# Machine-learning estimates for known or invented materials (not calculations)

Compound & Space group & Method & Remark & Result \\
\hline
face-centered cubic gold (100) on an α-GaF$_3$ (01-12) substrate & - & ML-r2SCAN+rVV10 with HSE06 band edges & this method failed a lab check & electron barrier 0.40 eV \\
orthorhombic LaOS (110)/cubic indium phosphide (111)A junction, coincidence cell 3 & - & ML-r2SCAN+rVV10 with HSE06 band edges & - & valence offset (film less substrate) 0.15 eV \\
CuPd$_7$ & Fm-3m & ML-r2SCAN & - & bulk modulus 181 GPa \\
interface of lead titanate with PbTi$_{0.75}$Sn$_{0.25}$O$_3$ on a (001) Ba$_{0.5}$Pb$_{0.5}$Sn$_{0.5}$Ti$_{0.5}$O$_3$ substrate & - & an ML model of a dielectric-dependent hybrid + SOC & this method failed a lab check & hole barrier from the first layer into the second 0.15 eV \\